# Surrogate-model predictions for possibly hypothetical materials (not simulated directly)

We ran ML-r²SCAN+rVV10 with HSE06 band edges on Pt(111) in contact with La-terminated X1 oxyorthosilicate-structured La2SiO5(010) and found that its n-type Schottky barrier height is 3.38 eV. When Zn(0001) on AlN(10−10) (wurtzite structure) is calculated with ML-r²SCAN+rVV10 with HSE06 band edges, the n-type Schottky barrier height is 2.70 eV. We ran ML-r²SCAN with HSE06's shift on amorphous Ni75Sc25 oxynitride with 30% N (remark: a learned potential made the glass; this method failed a lab check) and found that its predicted optical band gap Eg from the Tauc plot is 3.20 eV. When Ba2Pt6CoSb (R-3m) is calculated with ML-r²SCAN, the Drude plasma frequency is 2.11 eV. We ran ML-r²SCAN on KY(SeO4)2 (C2/m) and found that its optical dielectric constant is 2.61. We ran ML-r²SCAN on Zr0.37Al0.34Y0.29O1.69 glass (remark: a learned potential made the glass) and found that its low-frequency dielectric constant is 17.4. When UMgSb2 (R-3m) is calculated with ML-r²SCAN, the shear modulus μ is 28.2 GPa. We ran ML-r²SCAN on amorphous Ge31Sb48Zn21 (remark: a learned potential made the glass) and found that its low-frequency dielectric constant is 27.4. We ran ML-r²SCAN+U on NiGaW2O8 (Pc) and found that its electron effective mass is 5.5 m0. When amorphous Ta51La23Ge13Ti13 oxide is calculated with ML-r²SCAN+rVV10 (remark: a learned potential made the glass), the density (d) is 6.65 g cm⁻³. We ran ML-r²SCAN on CaMnNCl (Pmmn) (temperature: 300) and found that its isotope-pure κph at T = 300 K, averaged over directions (BTE, r2SCAN) is 4.2 W m-1 K-1. When Ti4Cr2Pt6In4SnSb (C2) is calculated with ML-r²SCAN, the E_form is -0.65 eV atom⁻¹. When Ag3PTe2S2 (Pmn21) is calculated with ML-r²SCAN, the bulk modulus B is 41.8 GPa. We ran ML-r²SCAN with HSE06 band edges on Si(V) in BaAg2MgV2O8 (P-3) (remark: further charges may be stable) and found that its charge-state transition level (-/0) referenced to the VBM is 1.11 eV. When Zn-doped Al at 800 K is calculated with ML-r²SCAN, the grain boundary segregation free energy is -0.16 eV. When GaBF4 (P213) is calculated with ML-r²SCAN, the electron effective mass is 1.61 m0. We ran ML-r²SCAN on Ba6Ni5O12 (P1) and found that its orientation-averaged linear expansion coefficient α(300 K) is 12.6 10⁻⁶/K. When zirconium aluminum oxynitride glass (Al/(Zr+Al) = 0.49, N/(N+O) = 0.49) is calculated with ML-r²SCAN (remark: a learned potential made the glass), the low-frequency dielectric constant is 19.6. We ran ML-HSE06 on Ga(Ge) in GeSi2O6 (C2/c) (remark: further charges may be stable) and found that its charge-state transition level (-/0) referenced to the VBM is 1.55 eV. We ran ML-r²SCAN+rVV10 on amorphous Nb59Zr27Y14 oxide (remark: a learned potential made the glass) and found that its formation energy per atom (E_form) is -3.20 eV atom⁻¹. We ran ML-HSE06 on Rb2Si3S7 (C2/m) and found that its predicted VBM–CBM gap is 3.88 eV. When vacancy-mediated germanium self-diffusion in AlGe3 (P-4m2) (path: the easiest) is calculated with ML-r²SCAN on a learned potential's paths, the migration energy is 0.36 eV. We ran ML-r²SCAN on CaZn2Ga3 (P6/mmm) and found that its predicted VBM–CBM gap is 0.00 eV. We ran ML-HSE06 on N(O) in AgBi3O2(PO4)2 (P1) (remark: further charges may be stable) and found that its charge-state transition level (-/0) referenced to the VBM is 0.93 eV. We ran ML-r²SCAN on Tc-doped Cu at 800 K and found that its grain boundary segregation free energy is -0.29 eV. We ran ML-r²SCAN+rVV10 on a neutral S vacancy in Sr3Ba2As2S2 (R-3m) (S-rich) and found that its formation energy is 5.36 eV. We ran ML-r²SCAN+rVV10 with HSE06 band edges on Sn(100) in contact with antifluorite-structured Na2O(110) and found that its n-type Schottky barrier height is 0.52 eV. We ran ML-r²SCAN with HSE06's shift on Se0.67Ge0.21Te0.09S0.03 glass (remark: a learned potential made the glass; this method failed a lab check) and found that its predicted optical band gap Eg from the Tauc plot is 1.55 eV. We ran ML-r²SCAN+rVV10 with HSE06 band edges on CuAu(101) in contact with matlockite-structured BiOCl(001) and found that its n-type Schottky barrier height is 0.08 eV. We ran ML-r²SCAN on Sn0.39Nb0.26Ga0.24In0.11O1.96 glass (remark: a learned potential made the glass) and found that its low-frequency dielectric constant is 15.5. We ran ML-r²SCAN and HSE06 on Y2Ti4O11 (C2/c) and found that its optical dielectric constant is 4.49. We ran ML-r²SCAN on the (001) surface of Ba4Pr2ON4 (Cmce) (from the bulk band edges) (remark: 4f levels left out) and found that its IP is 1.81 eV.